tetragonal Mn4RbCl9 (space group I41/a, No. 88)
functional: ML-r2SCAN+U+rVV10
hole mass: 13.1 m_e